Approximate values from a learned model for possibly hypothetical materials (not simulated directly).

ML-r2SCAN run on glassy Fe–Co–Nb–P (41 at.% Fe, 34 at.% Co, 20 at.% Nb and 5 at.% P) (remark: a learned potential made the glass) finished: density = 8.22 g/cm³